ML-r²SCAN gives HfZr3C2 (R32) a R(550 nm) of 39.8 %.
ML-r²SCAN predicts that Au4 Er3 Hf4 Pd1 (P422) has a R(550 nm) of 51.7 %.
ML-r2SCAN+rVV10 predicts that Pd2SnSe2 (Fmm2) has a R(550 nm) of 48.9 %.
ML-r²SCAN predicts that N2 V1 (P63/mmc) has a R(550 nm) of 49.2 %.
ML-r²SCAN gives Ge3 Mg1 Nb1 (P21/m) a R(550 nm) of 53.2 %.
ML-r²SCAN gives La2MgSi2 (C2/m) a R(550 nm) of 49.0 %.
ML-r²SCAN gives Ga3 Sc2 Zn1 (R-3m) a R(550 nm) of 53.6 %.
ML-r²SCAN predicts that O5Pt3 (P63/mcm) has a R(550 nm) of 28.5 %.
ML-r²SCAN gives Mo2Rh5AlB2 (P4/mbm) a R(550 nm) of 56.7 %.
ML-r²SCAN gives Au12 Ca3 Sc1 (P4/mmm) a R(550 nm) of 59.5 %.
ML-r²SCAN predicts that B1 Cr2 Hf2 Zr1 (C2/m) has a R(550 nm) of 54.0 %.
ML-r²SCAN predicts that Au2 Cu2 Sb4 Ti5 (P4/mmm) has a R(550 nm) of 48.4 %.
ML-r²SCAN predicts that PdZnAuSn2 (P4/nmm) has a R(550 nm) of 71.6 %.
ML-r²SCAN gives As2 Ca1 Pd5 (Immm) a R(550 nm) of 48.9 %.
ML-r²SCAN gives La2 Pd6 Sr1 (I-4m2) a R(550 nm) of 46.6 %.
ML-r²SCAN gives Ga1 Ta8 (I4/mmm) a R(550 nm) of 55.1 %.
ML-r²SCAN gives Ag2 Co1 La3 Mg3 (P-62m) a R(550 nm) of 59.2 %.
ML-r²SCAN predicts that Tb3W (Pnma) has a R(550 nm) of 55.4 %.
ML-r²SCAN gives Pt2 Sr3 Zn3 (Cmcm) a R(550 nm) of 53.0 %.
ML-r²SCAN predicts that Ge2 O1 Zr4 (Pmn21) has a R(550 nm) of 47.0 %.
ML-r2SCAN+rVV10 gives Ag1 Rh1 Sr2 (R3m) a R(550 nm) of 46.6 %.
ML-r²SCAN gives Ag3 Al2 Zn3 (C2/m) a R(550 nm) of 71.6 %.
ML-r²SCAN gives Ag1 Au1 Ge2 (Cmcm) a R(550 nm) of 67.2 %.
ML-r²SCAN gives MoNi5 (Cmmm) a R(550 nm) of 69.0 %.
ML-r²SCAN gives Ag1 Cu2 P2 Y1 (P-3m1) a R(550 nm) of 46.5 %.
ML-r²SCAN predicts that Zr6Ru5Zn (Immm) has a R(550 nm) of 50.7 %.
ML-r²SCAN gives Au2 Ta1 (Pmma) a R(550 nm) of 55.2 %.
ML-r2SCAN+rVV10 gives Mn2PdTe6 (P-31m) a R(550 nm) of 56.7 %.
ML-r²SCAN gives Fe3 S4 Sn1 (P-43m) a R(550 nm) of 30.9 %.
ML-r²SCAN predicts that V3Ga7Co4Ge14 (Cmmm) has a R(550 nm) of 51.7 %.
ML-r²SCAN gives Ca2MgAu4Ge3 (P-4m2) a R(550 nm) of 48.7 %.
ML-r²SCAN gives Mo2Ag2Pd (P4/mbm) a R(550 nm) of 59.0 %.